A fitted model's guesses (not simulated directly).

In2AuSc8 (Immm) by ML-DFT (r2SCAN) => rms Fermi velocity 2.14 ×10⁵ m/s